These calculated values have been blurred a little, so none is exact

Crystal & Space group & System & Functional & Remark & Result \\
\hline
wurtzite GaN & P6$_{3}$mc, No. 186 & Mg$_{Ga}$-Ca$_{Ga}$ associate & approximate HSE06 hybrid DFT & the host may rearrange around Ca_Ga–Mg_Ga(+1) & complex binding energy for Ca$_{Ga}^{1+}$ + Mg$_{Ga}^{0}$ ⇌ (Ca$_{Ga}$–Mg$_{Ga}$)$^{1+}$ (isolated defects minus complex) 1.25 eV \\
antiferrodistortive SrTiO$_{3}$ & - & V$_{O}$-Fe$_{Ti}$ associate & approximate HSE06 hybrid DFT & sensitive to the host's soft mode; the perfect host can distort, which the reference lacks & complex binding energy for Fermi level in the middle of the gap (isolated defects minus complex) 0.26 eV \\
monoclinic ZrO$_{2}$ & P2$_{1}$/c, No. 14 & F$_{i}$-Al$_{Zr}$ associate & approximate HSE06 hybrid DFT & Al_Zr–F_i(0) can rearrange into a lower defect; Al_Zr–F_i can rearrange into a lower defect; the host may rearrange around F_i(0); F_i can rearrange into a lower defect & complex binding energy for neutral defects (isolated defects minus complex) 1.44 eV \\
monoclinic HfO$_{2}$ & - & Zr$_{Hf}$-La$_{Hf}$ associate & approximate HSE06 hybrid DFT & - & complex binding energy for La$_{Hf}^{1-}$ + Zr$_{Hf}^{0}$ ⇌ (La$_{Hf}$–Zr$_{Hf}$)$^{1-}$ (isolated defects minus complex) -0.08 eV \\
indium gallium zinc oxide (InGaZnO$_{4}$) & P2/m, No. 10 & Si$_{Ga}$-F$_{O}$ associate, modeled as an ordered alloy & approximate HSE06 hybrid DFT & - & complex binding energy for F$_{O}^{1+}$ + Si$_{Ga}^{1+}$ ⇌ (F$_{O}$–Si$_{Ga}$)$^{2+}$ (isolated defects minus complex) -0.08 eV \\
ordered Hf$_{0.5}$Zr$_{0.5}$O$_{2}$ & Pc, No. 7 & Ta$_{Hf}$-C$_{O}$ associate, modeled as an ordered alloy & approximate HSE06 hybrid DFT & the host may rearrange around C_O–Ta_Hf(+7); C_O–Ta_Hf(+7) may not be converged; the host may rearrange around C_O(+6); C_O(+6) may not be converged & complex binding energy for Fermi level at the host's own trapped hole's level (isolated defects minus complex) -0.2 eV \\
wurtzite AlN & P63mc & Li on Al's site next to a vacancy of N & approximate HSE06 hybrid DFT & - & complex binding energy for Li$_{Al}^{2-}$ + V$_{N}^{1+}$ ⇌ (Li$_{Al}$–V$_{N}$)$^{1-}$ (isolated defects minus complex) 1.87 eV \\
low quartz (SiO$_{2}$) & - & O$_{i}$-O$_{i}$ associate & approximate HSE06 hybrid DFT & - & complex binding energy for O$_{i}^{1-}$ + O$_{i}^{0}$ ⇌ (O$_{i}$–O$_{i}$)$^{1-}$ (isolated defects minus complex) 2.05 eV \\
bixbyite In2O3 & Ia-3 & Ga on In's site next to W on In's site & approximate HSE06 hybrid DFT & - & complex binding energy for Fermi level at the host's own trapped hole's level (isolated defects minus complex) 0.46 eV \\
4H-SiC & P63mc & Al on Si's site next to a vacancy of C & approximate HSE06 hybrid DFT & - & complex binding energy for Al$_{Si}^{1-}$ + V$_{C}^{2+}$ ⇌ (Al$_{Si}$–V$_{C}$)$^{1+}$ (isolated defects minus complex) 1.89 eV \\
rhombohedral perovskite LaAlO$_{3}$ & - & V$_{Al}$-Sr$_{La}$ associate & approximate HSE06 hybrid DFT & the host may rearrange around Sr_La–v_Al(+1); a lower state of Sr_La–v_Al(+1) may be missing; the host may rearrange around v_Al(+2); a lower state of v_Al(+2) may be missing & complex binding energy for Sr$_{La}^{1-}$ + V$_{Al}^{2+}$ ⇌ (Sr$_{La}$–V$_{Al}$)$^{1+}$ (isolated defects minus complex) 1.06 eV \\
zinc-blende Si$_{0.5}$Ge$_{0.5}$ & - & V$_{Si}$-P$_{Si}$ associate, modeled as an ordered alloy & approximate HSE06 hybrid DFT & P_Si–v_Si(+1) can rearrange into a lower defect; P_Si–v_Si can rearrange into a lower defect; P_Si(+1) can rearrange into a lower defect & complex binding energy for P$_{Si}^{1+}$ + V$_{Si}^{0}$ ⇌ (P$_{Si}$–V$_{Si}$)$^{1+}$ (isolated defects minus complex) 0.24 eV \\
β-Ga2O3 & C2/m & Si on Ga's site next to a vacancy of Ga & approximate HSE06 hybrid DFT & Si_Ga–v_Ga can rearrange into a lower defect; v_Ga can rearrange into a lower defect & complex binding energy for neutral defects (isolated defects minus complex) 3.54 eV \\
rutile SnO2 & P42/mnm & vacancy of O next to a vacancy of Sn & approximate HSE06 hybrid DFT & v_O–v_Sn can rearrange into a lower defect; v_Sn can rearrange into a lower defect & complex binding energy for V$_{O}^{2+}$ + V$_{Sn}^{3-}$ ⇌ (V$_{O}$–V$_{Sn}$)$^{1-}$ (isolated defects minus complex) 4.81 eV \\
wurtzite ZnO & - & H$_{i}$-Ag$_{Zn}$ associate & approximate HSE06 hybrid DFT & - & complex binding energy for Ag$_{Zn}^{1-}$ + H$_{i}^{1+}$ ⇌ (Ag$_{Zn}$–H$_{i}$)$^{0}$ (isolated defects minus complex) 0.95 eV \\
beta-Si3N4 & P63/m & C on N's site next to C on N's site & approximate HSE06 hybrid DFT & - & complex binding energy for Fermi level in the middle of the gap (isolated defects minus complex) 0.56 eV \\
zinc-blende InP & F-43m & Mg on In's site next to Sn on In's site & approximate HSE06 hybrid DFT & - & complex binding energy for neutral defects (isolated defects minus complex) 1.1 eV \\
B3 AlAs & - & Te$_{As}$-Si$_{Al}$ associate & approximate HSE06 hybrid DFT & - & complex binding energy for Si$_{Al}^{1+}$ + Te$_{As}^{1+}$ + 2 e⁻ ⇌ (Si$_{Al}$–Te$_{As}$)$^{0}$ (isolated defects minus complex) 1.31 eV \\
hexagonal La$_{2}$O$_{3}$ & - & V$_{La}$-N$_{O}$ associate & approximate HSE06 hybrid DFT & - & complex binding energy for Fermi level at the conduction band minimum (isolated defects minus complex) -0.74 eV \\
diamond cubic Si & - & V$_{Si}$-Sb$_{Si}$ associate & approximate HSE06 hybrid DFT & - & complex binding energy for Sb$_{Si}^{1+}$ + V$_{Si}^{0}$ ⇌ (Sb$_{Si}$–V$_{Si}$)$^{1+}$ (isolated defects minus complex) 0.82 eV \\
rutile GeO$_{2}$ & - & N$_{O}$-N$_{O}$ associate & approximate HSE06 hybrid DFT & - & complex binding energy for N$_{O}^{0}$ + N$_{O}^{2+}$ ⇌ (N$_{O}$–N$_{O}$)$^{2+}$ (isolated defects minus complex) 2.73 eV \\
diamond (C) & - & Ge$_{C}$-Be$_{C}$ associate & approximate HSE06 hybrid DFT & - & complex binding energy for Be$_{C}^{1-}$ + Ge$_{C}^{0}$ ⇌ (Be$_{C}$–Ge$_{C}$)$^{1-}$ (isolated defects minus complex) 0.54 eV \\
MgO & Fm-3m & B on Mg's site next to B on Mg's site & approximate HSE06 hybrid DFT & - & complex binding energy for neutral defects (isolated defects minus complex) 4.61 eV \\
alpha-Al$_{2}$O$_{3}$ & - & Cl$_{O}$-C$_{O}$ associate & approximate HSE06 hybrid DFT & - & complex binding energy for C$_{O}^{0}$ + Cl$_{O}^{1+}$ ⇌ (C$_{O}$–Cl$_{O}$)$^{1+}$ (isolated defects minus complex) 0.74 eV \\